# Properties predicted by machine learning for real and hypothetical materials

We ran ML-r²SCAN on ordered K4InSn0.5Ge0.5As(1 0 0) surface (No. 4) and found that its surface energy γ is 0.2 J m⁻².
When PbNb2GeTc4(0 1 0) surface (No. 8) is calculated with ML-r2SCAN+rVV10, the surface energy γ is 2.2 J m⁻².
When AsNi3Si2(1 1 0) surface (No. 12) is calculated with ML-r²SCAN, the surface energy γ is 1.3 J m⁻².
We ran ML-r2SCAN+rVV10 on indium telluride chloride(0001) surface (No. 160) and found that its surface energy γ is 0.1 J m⁻².
We ran ML-r²SCAN on Fe3Tb2SrSi9(10-10) surface (No. 186) and found that its surface energy γ is 1.3 J m⁻².
When In3MgCa6(1 2 -2) surface (No. 11) is calculated with ML-r²SCAN, the surface energy γ is 0.7 J m⁻².
We ran ML-r²SCAN on the (011) surface of CuVTe (Pnma) and found that its surface energy γ is 0.6 J m⁻².
When Ga3Mo2Nb7(0 0 1) surface (No. 131) is calculated with ML-r²SCAN, the surface energy γ is 2.2 J m⁻².